Estimated by a model fitted to DFT

With ML-r²SCAN+rVV10, we obtain for a VRh₃(110)/YPt₃(100) stack a work of separation of 4.99 J/m².
With ML-r²SCAN+rVV10, we obtain for a BaAg₅(101̄0)/TbZn(110) stack a work of separation of 1.89 J/m².
Calculations on Pnma TiB(001) on Im-3m W(110) with ML-r²SCAN+rVV10 yield a work of separation of 4.91 J/m².
Calculations on a Hf₂Ge(211)/Hf₂N₂S(0001) stack with ML-r²SCAN+rVV10 (remark: this method failed a lab check: work of separation) yield a work of separation of 1.94 J/m².